Machine-learning estimates, not calculations

According to estimated r2SCAN+rVV10, cubic Si(100) on rhombohedral Bi2GeTe4(0001) has a work of separation W_sep of 0.7 J/m^2.
At the estimated r2SCAN+rVV10 level, R-3m PdCoO2(01-12) on P63mc InN(11-20) (remark: this method failed a lab check: work of separation) shows a work of separation W_sep of 1.7 J/m^2.
At the estimated r2SCAN+rVV10 level, B2 ErMg(110) on orthorhombic GeS(100) (remark: this method failed a lab check: work of separation) shows a work of separation W_sep of 2 J/m^2.
According to estimated r2SCAN+rVV10, cubic HoTl(100) on fcc Ag(111) has a work of separation W_sep of 2.3 J/m^2.
At the estimated r2SCAN+rVV10 level, orthorhombic BaAg2(011) on PbFCl-type BaHBr(001) (remark: this method failed a lab check: work of separation) shows a work of separation W_sep of 0.3 J/m^2.
According to estimated r2SCAN+rVV10, cubic InSb(111)B on cubic Rb2O(111) has a work of separation W_sep of 1 J/m^2.
At the estimated r2SCAN+rVV10 level, cubic V3Sb(100) on orthorhombic RuP2(010) (remark: this method failed a lab check: work of separation) shows a work of separation W_sep of 3.2 J/m^2.
At the estimated r2SCAN+rVV10 level, cubic HfB12(111) on monoclinic La2Si2O7(001) (remark: this method failed a lab check: work of separation) shows a work of separation W_sep of 1.3 J/m^2.
At the estimated r2SCAN+rVV10 level, cubic C(111) on rhombohedral SrNiF6(11-20) shows a work of separation W_sep of 1.8 J/m^2.
According to estimated r2SCAN+rVV10, rhombohedral InF3(10-14) on orthorhombic RbO(011) has a work of separation W_sep of 0.8 J/m^2.
According to estimated r2SCAN+rVV10, P63mc ZnO(0001)B on I4/mmm Bi2O2Se(112) has a work of separation W_sep of 1.7 J/m^2.
According to estimated r2SCAN+rVV10, rhombohedral Bi3Se4(0001) on hexagonal Li3P(10-10) (remark: this method failed a lab check: work of separation) has a work of separation W_sep of 0.3 J/m^2.
According to estimated r2SCAN+rVV10, Zr(0001) on top of CaCO3(10−14) (calcite structure) (remark: this method failed a lab check: a work of adhesion's change between two substrates) has a work of separation W_sep of 1.1 J/m^2.
According to estimated r2SCAN+rVV10, TiSi2(010) (Cmcm) on cubic V3Si(100) has a work of separation W_sep of 3.9 J/m^2.
According to estimated r2SCAN+rVV10, rhombohedral PtTe(0001) on tetragonal K2PtCl4(201) (remark: this method failed a lab check: work of separation) has a work of separation W_sep of 0.2 J/m^2.
At the estimated r2SCAN+rVV10 level, cubic LaSe(100) on cubic HfC(100) shows a work of separation W_sep of 1.2 J/m^2.
According to estimated r2SCAN+rVV10, orthorhombic BeSiN2(100) on tetragonal ZnF2(101) has a work of separation W_sep of 2.8 J/m^2.
According to estimated r2SCAN+rVV10, orthorhombic Pt2Ge3(100) on tetragonal La2O2Te(101) (remark: this method failed a lab check: work of separation) has a work of separation W_sep of 1.2 J/m^2.
At the estimated r2SCAN+rVV10 level, fcc Pt(110) on orthorhombic LaYO3(001) (remark: this method failed a lab check: work of separation) shows a work of separation W_sep of 2 J/m^2.
At the estimated r2SCAN+rVV10 level, cubic TaC(100) on rhombohedral CaCO3(21-34) (remark: this method failed a lab check: work of separation) shows a work of separation W_sep of 0.9 J/m^2.
According to estimated r2SCAN+rVV10, pyrite-type CuS2(100) on tetragonal Sr2TiO4(001) (remark: this method failed a lab check: work of separation) has a work of separation W_sep of 0.6 J/m^2.
According to estimated r2SCAN+rVV10, R-3c Ni3C(01-12) on P42/mnm TaO2(100) has a work of separation W_sep of 1.9 J/m^2.
At the estimated r2SCAN+rVV10 level, hexagonal Co(0001) on orthorhombic Pt3Ge2(001) shows a work of separation W_sep of 2.7 J/m^2.
At the estimated r2SCAN+rVV10 level, I4122 CdAs2(110) on R3c LiTaO3(11-20) shows a work of separation W_sep of 0.6 J/m^2.